Note: every value here is a machine-learned estimate of the named method's result; none was calculated or measured. Some random noise has been added.

The estimated r2SCAN+rVV10 value of the work of separation for tin(100)/platinum silicide (111) (MnP structure) with 9.8 atoms/nm² of O between film and substrate (remark: this method has passed no lab check, and failed one on pairs that react) is about 0.8 J m⁻².
The estimated r2SCAN+rVV10 functional places the relaxed work of separation (cost per unit area of detaching the film, with the impurity on the more favourable face) for the silver(001)/hafnium oxide (210) (polar orthorhombic hafnia structure) junction incorporating 7.0 atoms/nm² of Al (remark: this method failed a lab check: a work of adhesion's change between two substrates) at about 1.9 J m⁻².
System: the interface between silver(001) and molybdenum dioxide (100) (tugarinovite structure) containing 2/3 ML of Si (remark: this method has passed no lab check, and failed one on pairs that react); functional: estimated r2SCAN+rVV10; relaxed separation work: 1.5 J m⁻².
The relaxed interfacial work of separation for an overlayer of palladium(001) on C-terminated tungsten carbide (0001) (tungsten carbide structure) with O at 0.25 monolayer coverage at the buried interface (remark: not checked against measurements), according to estimated DFT (r2SCAN), is 3.23 J m⁻².
For the work of separation after relaxation of the thallium(0001)/osmium diboride (110) (ruthenium diboride structure) interface with 7.5e14 Cl atoms per square centimetre (remark: this method has passed no lab check, and failed one on pairs that react), estimated r2SCAN+rVV10 yields 0.4 J m⁻².
